Surrogate-model predictions

formula & functional & remark & work of separation [J/m²] \\
\hline
hexagonal TaSi2(0001) on a cubic CdS(100) substrate & surrogate r2SCAN+rVV10 & this method failed a lab check: work of separation & 1.77 \\
P213 CoSi(111) on Fm-3m SnTe(100) & surrogate r2SCAN+rVV10 & this method failed a lab check: work of separation & 1.94 \\